trigonal La6Sc5In3B6O24(11-20) surface (space group No. 164) by ML-DFT (r2SCAN) => surface energy σ 1.06 J m-2
Hf3SnO7 (space group Pca21), neutral Sn vacancy, Sn-rich by ML-DFT (r2SCAN) => E_f 2.52 eV
orthorhombic Sr3MgB8O16 (space group No. 65) by ML-DFT (r2SCAN) => static k value 6.8
orthorhombic NbRh(1 0 0) surface (space group No. 51) by ML-DFT (r2SCAN) => E_vac − E_F 4.43 eV
Mg(0001) in contact with ZnO(11−20) by ML-r²SCAN+rVV10 (remark: this method failed a lab check) => work of separation 1.63 J m-2
rhombohedral Zr8O4Sb (space group No. 166) by ML-DFT (r2SCAN) => predicted band gap 0.00 eV
bilayer MnSb2Se4 by ML-r²SCAN+rVV10 (remark: this method failed a lab check) => work of separation 0.307 J m-2
non-crystalline SiAlOxNy (Si:Al = 71:29, O:N = 77:23) by ML-r²SCAN+rVV10 (remark: a learned potential made the glass) => formation energy per atom (E_form) -2.51 eV/atom
I4_1/amd Sn(110)/P6_3/mmc Ti(0001) junction by ML-r²SCAN+rVV10 (remark: this method failed a lab check) => work of separation 3.01 J m-2
non-crystalline ZrHfOxNy (Zr:Hf = 79:21, O:N = 51:49) by ML-r²SCAN+rVV10 (remark: a learned potential made the glass) => formation energy per atom (E_form) -2.66 eV/atom
trigonal Ca2Tb2Se5(01-13) surface (space group No. 164) by ML-r²SCAN+D4 => surface energy σ 0.56 J m-2
Y2Ni2Pt5Al (space group Cmmm) by ML-DFT (r2SCAN) => bulk resistivity at room temperature 25.3 μΩ-cm
amorphous W12.3In9.9Zn6.7Ba6.3O64.8 by ML-r²SCAN+rVV10 (remark: a learned potential made the glass) => formation energy per atom (E_form) -2.24 eV/atom
monoclinic Ca2Nb2O7 (space group No. 9) by ML-DFT (r2SCAN) => conduction-band effective mass 1.53 m_0
a-ZrO2 covered by crystalline Re3Ta by ML-DFT (r2SCAN) (remark: a learned potential made the glass) => unrelaxed interfacial separation energy per unit area 3.33 J m-2
orthorhombic CaH2(0 1 1) surface (space group No. 62) by ML-r²SCAN+rVV10 => surface energy σ 0.78 J m-2